# Values estimated by a neural network for real and hypothetical materials

Q: What does ML-HSE06 hybrid DFT give for the (100) surface of La5Ta2O12 in C2/m (from the bulk band edges)?
A: The ionization energy is 2.20 eV.

Task: estimate the ML-HSE06 hybrid DFT result for the (10-2) facet of Tutton's salt Tl2Fe(SO4)2·6H2O (from the bulk band edges).
Answer: ionization energy 5.32 eV

Task: estimate the ML-HSE06 hybrid DFT result for the (101) facet of tetragonal KNaGdTaO5 in P4/nmm (from the bulk band edges).
Answer: ionization energy 4.89 eV

Task: estimate the ML-r2SCAN+rVV10 result for the (101) facet of orthorhombic InAg2As3Se9 in Pnma (from the bulk band edges).
Answer: ionization energy 5.32 eV

Task: estimate the ML-r2SCAN meta-GGA result for the (11-20) surface of In3AlO6 in R3 (from the bulk band edges).
Answer: ionization energy 7.29 eV

Task: estimate the ML-HSE06 hybrid DFT result for the (01-12) facet of rhombohedral InGeSe3 in R-3 (from the bulk band edges).
Answer: ionization energy 6.13 eV

Q: What does ML-r2SCAN+U give for the (1-11) facet of triclinic LiMoF6 in P-1 (from the bulk band edges)?
A: The ionization energy is 7.76 eV.

Q: What does ML-HSE06 hybrid DFT give for the (100) facet of orthorhombic Ag2Sn5Au3Se5F5 in Cmme (from the bulk band edges)?
A: The ionization energy is 5.36 eV.

Task: estimate the ML-r2SCAN meta-GGA result for the (110) facet of monoclinic CsHoMo2O8 in C2/c (from the bulk band edges) (remark: 4f levels left out).
Answer: ionization energy 7.16 eV

Q: What does ML-r2SCAN meta-GGA give for the (30-31) facet of hexagonal Si3N4 in P63/m (from the bulk band edges)?
A: The ionization energy is 6.24 eV.

Q: What does ML-r2SCAN meta-GGA give for the (110) surface of La(CN2)F in Cmcm (from the bulk band edges)?
A: The ionization energy is 5.71 eV.

Task: estimate the ML-r2SCAN+rVV10 result for the (10-14) surface of GaAlO3 in R32 (from the bulk band edges).
Answer: ionization energy 8.26 eV